Estimates, from a fitted model

For each compound: ML-estimated lattice constant a [Å]; ML-estimated melting point [kelvin]; ML-estimated compression modulus [GPa]; ML-estimated shear modulus G [GPa]; ML-estimated Young's modulus [GPa]
R-3m AgPrTe2 5.94, 1397, 45.4, 21.4, 56
R-3m Ag0.05Sb0.95 4.81, 662, 45.9, 20.0, 55
Fm-3m Sm0.08Ce0.92Sb 7.6, 2012, 68, 32.0, 79
I-43d La3YSi0.1Sb2.9 10.2, 2077, 65, 32.0, 82
R-3 CrSbF6 6.00, 799, 13.9, 19.8, 41.2
Fd-3m Al2Cu0.16Zn0.84O4 8.8, 2056, 204, 100, 267
P-3 Tl2GeP2S6 8.9, 740, 21.9, 11.3, 28.5
Fm-3m Hf0.99Zr0.01C 4.72, 4137, 242, 193, 448
I4/mmm Eu2Cd 5.58, 971, 19.5, 12.9, 31.1
P6_3mc EuMnSi4N7 7.2, 2044, 179, 100, 255
I4/mmm MgSn2O3F 7.5, 1145, 52, 27.6, 69
Fm-3m Al0.9Zn0.1 8.1, 839, 76, 33.6, 91
P6_3/mmc CeBiPt2 4.84, 1705, 117, 37.3, 104
P213 CaZnNiH4 7.0, 883, 54, 37.2, 95
I4/mmm NdGe2Au2 4.35, 1372, 101, 34.5, 95
Fd-3m TbV2Al20 14.8, 1246, 99, 53, 140
P4/mmm TbDy2BrO4 4.44, 2253, 90, 42.7, 110
R-3m K1.19Rb0.81TiCu3F12 7.6, 1026, 38.3, 22.1, 56
Pm-3n VSnMo2 5.93, 1908, 205, 100, 261
Fm-3m HoPAg2 7.2, 1523, 89, 37.6, 100
Fm-3m Ba2AlBiO6 8.1, 1806, 153, 85, 208